Estimates, from a fitted model

At room temperature the ML-estimated band gap of Ba0.53Sr0.47MnO3 [P63/mmc] is approximately 2.18 eV.
Importantly, the ML-estimated energy gap of Co₀.₆Fe₀.₄P₂ is 0.18 electron volts.